Crystal, Space group, System, Functional, Remark, Result
Sr2Bi2S5, P21/m, (100) surface plane, ML-DFT (r2SCAN), -, surface energy 0.32 J/m2
Zn8Cu10Au3, C222, -, ML-DFT (r2SCAN), -, plasma frequency 7.06 eV
Co(0001) on CaWO4(112) (scheelite structure), -, -, ML-r2SCAN+rVV10, this method failed a lab check, work of separation 0.83 J/m²
Ca2PaN3, C2/c, -, ML-DFT (r2SCAN), -, electronic permittivity by r2SCAN 6.53
Sc3AuS, Imma, (001) surface plane, ML-DFT (r2SCAN), -, work function 2.86 eV
C2/m CuAl(11-2) contact on C2/c Nb2O5(100), -, -, ML-r2SCAN+rVV10 with HSE06 band edges, this method failed a lab check, electron barrier 0.24 eV
Fm-3m Cu(111) contact on C2/c ZnSiO3(100), -, -, ML-r2SCAN+rVV10 with HSE06 band edges, this method failed a lab check, electron barrier 2.37 eV
AuCuGeO3, Cc, scandium dopant on a germanium site (Sc_Ge), ML-r2SCAN with HSE06 band edges, further charges may be stable, transition level above valence band (0/-1) 0.24 eV
C9H8Cl2O, P21/c, -, ML-hybrid DFT (HSE06), -, static dielectric constant 3.83
Amm2 BaTiO3(100) on top of P212121 BaSiO3(001), -, -, ML-r2SCAN+rVV10, this method failed a lab check, work of separation 1.35 J/m²
La2Pr3Ga3Pt10, Pm-3m, (221) surface plane, ML-r2SCAN+rVV10, -, work function 3.48 eV
Na2MgInF7, Pnma, "(F_In + In_F) defect complex, charge: 0", ML-DFT (r2SCAN), -, energy to exchange two nearby atoms 7.06 eV
Fe0.71Co0.12B0.17 metallic glass, -, -, ML-DFT (r2SCAN), a learned potential made the glass, formation energy 0.04 eV/atom
Sm3Mn4Sn4, Immm, -, ML-DFT (r2SCAN), -, phonon-limited resistivity at 300 K 109 μΩ cm
I4/m Ti5Se4(110) on top of R3m CsGeI3(11-20), -, -, ML-r2SCAN+rVV10, this method failed a lab check, work of separation 0.38 J/m²
Zn2TeI2, P3m1, -, ML-r2SCAN+rVV10, -, bulk modulus 23.6 GPa
NaTaO3/LaScO3 on NaNbO3(001), -, -, an ML model of a dielectric-dependent hybrid + SOC, this method failed a lab check, hole barrier from the first layer into the second -0.46 eV
amorphous As16Si16Ga12S47Se9, -, -, ML-r2SCAN+D3, a learned potential made the glass, formation energy -0.44 eV/atom
YFeAlSi2, P3m1, (0001) surface plane, ML-DFT (r2SCAN), -, surface energy 1.32 J/m2
Ga2O, Pc, (010) surface plane, ML-DFT (r2SCAN), -, surface energy 0.54 J/m2
As, R-3m, (0001) surface plane, ML-r2SCAN+rVV10, -, work function 4.45 eV
amorphous As15In9Se38Zr38, -, -, ML-r2SCAN+rVV10, a learned potential made the glass, density 5.80 g/cm³
Ge(111) contacted by HfPt3, -, -, ML-r2SCAN with HSE06 band edges, this method failed a lab check, electron barrier 0.66 eV
Tl4Si5As2O17, Pmn21, -, ML-DFT (r2SCAN), -, shear modulus 21.1 GPa